Estimates, from a fitted model

# ML-estimated C_11 [GPa]; ML-estimated bulk modulus K [gigapascals]; ML-estimated formation enthalpy [eV/atom]; ML-estimated volume per atom [Å³]; ML-estimated Young's modulus [GPa]
Na2Li3Pt9 | 210, 150, -0.38, 15.94, 150
intermetallic Ni0.87Cr0.13 | 260, 190, 0.00, 11.05, 240
intermetallic CeGaNi4 | 190, 140, -0.48, 14.16, 150
titanium chloride (Ti0.75Cl0.25) | 160, 100, -0.75, 17.01, 120
OAu | 120, 80, -0.02, 14.35, 58
iron cobalt lead oxide (Fe2CoPb3O9) | 210, 140, -1.31, 12.15, 130
silver hydride (AgH) | 80, 55, 0.19, 11.25, 52
potassium calcium fluoride (KCaF3) | 110, 50, -3.74, 16.75, 70
SiCrV | 300, 180, -0.45, 12.65, 290
magnesium cadmium germanide (Mg0.2Cd1.8Ge) | 90, 57, -0.01, 22.2, 61
Sb6.6Te0.4Mo3 | 180, 110, -0.11, 22.2, 150
gold fluoride (Au0.97F0.03) | 190, 170, -0.01, 16.87, 73
Si0.85Sn0.15Mo3 | 470, 250, -0.27, 14.90, 350
intermetallic Ni2FeAl | 170, 160, -0.34, 11.94, 150
beryllium zinc oxide (Be0.48Zn0.52O) | 290, 170, -2.44, 9.24, 210
intermetallic InAg | 90, 68, -0.07, 20.2, 52
BaSn2F6 | 59, 24, -2.97, 17.96, 37
intermetallic Nb7.11Fe5.89 | 300, 210, -0.09, 14.63, 230
intermetallic Pb1.64Bi0.36Ru (I4/mcm) | 140, 90, 0.06, 22.4, 100
Ni0.99Ag0.01 | 260, 180, 0.00, 10.98, 210
MgPt1.2O1.8 | 300, 190, -1.61, 11.58, 200
potassium gallium bromide (KGa3Br10) | 19, 11, -1.21, 33.2, 14
intermetallic Rh2Bi | 220, 160, -0.11, 16.92, 130
F2 | 6.3, 4.0, -0.22, 15.15, 9